AuPuF6 [C2/m]
functional: ML-HSE06
estimated band gap: 1.8 eV

Ca2Bi2O7 [Pnma]
functional: ML-HSE06
estimated band gap: 1.8 eV

Na4MgGa10Ge(C3)4C12 [Cmc21]
functional: ML-HSE06
estimated band gap: 1.1 eV

Cr5H10Cl10O2 [P-1]
functional: ML-HSE06
estimated band gap: 3.3 eV

Mn3SiSe5 [P2221]
functional: ML-HSE06
estimated band gap: 2.3 eV

Ca2Hf2ON3 [R-3m]
functional: ML-HSE06
estimated band gap: 0.0 eV

Cs3Ag2GeF9 [P4/mmm]
functional: ML-HSE06
estimated band gap: 3.4 eV

Ta4WSe2 [I4/mmm]
functional: ML-HSE06
estimated band gap: 0.0 eV

Ti4Ag2SnHgTe8O2 [P-3m1]
functional: ML-GW (G₀W₀@HSE06)
estimated band gap: 0.4 eV

FrCs2Ba2Pb4F15 [P-1]
functional: ML-QSGW
estimated band gap: 7.5 eV

PoTeSe [P4/mmm]
functional: ML-HSE06
estimated band gap: 0.0 eV

Ba8Bi15PO48 [P312]
functional: ML-DD-RSH-CAM with spin-orbit coupling
estimated band gap: 3.8 eV

Ag2Be2SnS5 [P21]
functional: ML-G0W0 with spin-orbit coupling
estimated band gap: 2.5 eV

C8H19NO8 [P-1]
functional: ML-GW (G₀W₀@r²SCAN)
estimated band gap: 8.6 eV

Ag6Ge4Si4BP13 [I-4]
functional: ML-HSE06
estimated band gap: 1.1 eV

SrYAgSe3 [Cmcm]
functional: ML-G0W0 with spin-orbit coupling
estimated band gap: 2.5 eV

Zr3TiO8 [Ia-3]
functional: ML-HSE06
estimated band gap: 4.5 eV

Rb2Na2UMn3Te7 [P21/c]
functional: ML-HSE06
estimated band gap: 1.8 eV

V2S3 [C2/c]
functional: ML-HSE06
estimated band gap: 0.8 eV

NaGeBO4 [I-4]
functional: ML-DD-RSH-CAM with spin-orbit coupling
estimated band gap: 9.2 eV

CoGeTe [I-4]
functional: ML-HSE06
estimated band gap: 0.7 eV

SrGa2O(BO3)2 [Cm]
functional: ML-HSE06
estimated band gap: 5.8 eV

Sb2TeS2 [R3m]
functional: ML-GW (G₀W₀@r²SCAN)
estimated band gap: 0.9 eV

Cs9Mn3Zn2Cr3O20 [P63mc]
functional: ML-HSE06
estimated band gap: 2.9 eV